SrMn3V4O12 (P2/m, #10)
functional: ML-DFT-r2SCAN
DOS at the Fermi level: 0.136 per eV per atom

Ni9PtAs2 (P4/mmm)
functional: ML-DFT-r2SCAN
Drude plasma energy (maximum over directions): 3.31 eV